Estimated by a model fitted to DFT

Within surrogate HSE06, the As_Ga-Fe_Ga complex in wurtzite GaN (remark: shallow levels aren't counted) is found to have a location of ε(+1/0) above the valence band edge of 2.86 eV.

The Ag-on-Si substitution and substitutional Ag on the Si site on neighbouring sites in silicon was studied in surrogate HSE06, where its reaction energy gain for Ag_Si(0) + Ag_Si(0) → Ag_Si–Ag_Si(0) equals 1.71 eV.